ML estimates for materials that may not exist (not calculations)

When I4/mmm NbPd3(112) on P-421m BaS3(100) is calculated with ML-r²SCAN+rVV10 (remark: this method failed a lab check), the work of separation is 2.53 J/m².

When AlN(10$\bar{1}$0) [P6$_{3}$mc] with a Ti$_{6}$O(10$\bar{1}$0) [P$\bar{3}$1c] overlayer is calculated with ML-r²SCAN+rVV10 (remark: this method failed a lab check), the work of separation is 3.04 J/m².

When R-3m Bi(01-15) on Ibam SiSe2(010) is calculated with ML-r²SCAN+rVV10 (remark: this method failed a lab check), the work of separation is 0.21 J/m².

When CrO$_{2}$(100) [P4$_{2}$/mnm] with an AgCuS(010) [Cmcm] overlayer is calculated with ML-r²SCAN+rVV10 (remark: this method failed a lab check), the work of separation is 0.90 J/m².

We ran ML-r²SCAN+rVV10 on La$_{3}$TaO$_{7}$(110) [Cmcm] with a Li$_{3}$P(10$\bar{1}$0) [P6$_{3}$/mmc] overlayer (remark: this method failed a lab check) and found that its work of separation is 1.34 J/m².

We ran ML-r²SCAN+rVV10 on SrSi$_{6}$N$_{8}$(100) [Imm2] with a ScTaO$_{4}$(010) [P2/c] overlayer (remark: this method failed a lab check) and found that its work of separation is 2.23 J/m².

When RuGe(100) [P2$_{1}$3] with a RbLuS$_{2}$(0001) [R$\bar{3}$m] overlayer is calculated with ML-r²SCAN+rVV10 (remark: this method failed a lab check), the work of separation is 0.45 J/m².

When Ru(10$\bar{1}$0) [P6$_{3}$/mmc] with a NaMgF$_{3}$(010) [Pnma] overlayer is calculated with ML-r²SCAN+rVV10 (remark: this method failed a lab check), the work of separation is 1.08 J/m².